Surrogate-model predictions

We ran ML-estimated r2SCAN+rVV10 on the Ba₂SnO₄ (001)/YCuO₂ (112̄2) interface and found that its work of separation is 0.97 J/m2.
When the Nb₃Ge (110)/PbF₂ (110) interface is calculated with ML-estimated r2SCAN+rVV10 (remark: this method failed a lab check: work of separation), the work of separation is 2.03 J/m2.
When Fm-3m Co2MnGa(110) on C2/m TaAs2(20-1) is calculated with ML-estimated r2SCAN+rVV10, the work of separation is 2.77 J/m2.
We ran ML-estimated r2SCAN+rVV10 on F-43m AlSb(110) on I4/mmm Ca4P2O(001) and found that its work of separation is 0.65 J/m2.
We ran ML-estimated r2SCAN+rVV10 on P21/m ZrTe3(001) on Fm-3m Rb2PtCl6(110) (remark: this method failed a lab check: work of separation) and found that its work of separation is 0.18 J/m2.
When the CuCl (110)/ZnTe (110) interface is calculated with ML-estimated r2SCAN+rVV10, the work of separation is 0.2 J/m2.
We ran ML-estimated r2SCAN+rVV10 on the HoMg (100)/La₂Si₂O₇ (011) interface (remark: this method failed a lab check: work of separation) and found that its work of separation is 1.77 J/m2.
We ran ML-estimated r2SCAN+rVV10 on I4/mmm CaO2(001) on Aea2 Si2CN4(100) and found that its work of separation is 1.34 J/m2.
We ran ML-estimated r2SCAN+rVV10 on Mo (110) bonded to YAlO₃ (010) (remark: this method failed a lab check: a work of adhesion's change between two substrates) and found that its work of separation is 2.77 J/m2.
We ran ML-estimated r2SCAN+rVV10 on the KNdTe₂ (0001)/RbSmO₂ (101̄4) interface and found that its work of separation is 0.4 J/m2.
When the InVO₄ (011)/AlInN₂ (100) [wurtzite (11-20)] interface is calculated with ML-estimated r2SCAN+rVV10, the work of separation is 2.38 J/m2.
When R-3m PtCoO2(0001) on Pm-3m Pd3Sn(110) is calculated with ML-estimated r2SCAN+rVV10, the work of separation is 4.14 J/m2.
We ran ML-estimated r2SCAN+rVV10 on the Zr₅Te₄ (100)/CaGeN₂ (110) interface (remark: this method failed a lab check: work of separation) and found that its work of separation is 0.73 J/m2.
When the MoP (101̄0)/Mo (110) interface is calculated with ML-estimated r2SCAN+rVV10, the work of separation is 4.58 J/m2.
When Ce (001) bonded to LaInO₃ (001) is calculated with ML-estimated r2SCAN+rVV10 (remark: this method failed a lab check: a work of adhesion's change between two substrates), the work of separation is 2.98 J/m2.
When the NbRu (101)/ZnSnSb₂ (110) interface is calculated with ML-estimated r2SCAN+rVV10 (remark: this method failed a lab check: work of separation), the work of separation is 2.36 J/m2.
We ran ML-estimated r2SCAN+rVV10 on P-6m2 NbN(10-11) on Pnma GeSe(100) (remark: this method failed a lab check: work of separation) and found that its work of separation is 2.36 J/m2.
When the ZrGe₂ (010)/ScPd₃ (110) interface is calculated with ML-estimated r2SCAN+rVV10, the work of separation is 3.45 J/m2.
When AgMg (110) bonded to YF₃ (010) is calculated with ML-estimated r2SCAN+rVV10 (remark: this method failed a lab check: a work of adhesion's change between two substrates), the work of separation is 0.37 J/m2.
When the Rb₂O (111)/NaCl (100) interface is calculated with ML-estimated r2SCAN+rVV10, the work of separation is 0.21 J/m2.
When the LaNi₂ (100)/MoB₂ (011̄2) interface is calculated with ML-estimated r2SCAN+rVV10, the work of separation is 3.62 J/m2.
When I4/mmm BaO2(001) on P63mc ZnO(11-20) is calculated with ML-estimated r2SCAN+rVV10, the work of separation is 1.38 J/m2.
We ran ML-estimated r2SCAN+rVV10 on the VNi₃ (112)/Ta₃B₂ (110) interface and found that its work of separation is 5.16 J/m2.
When the PtIn₂ (111)/YMg (100) interface is calculated with ML-estimated r2SCAN+rVV10, the work of separation is 2.45 J/m2.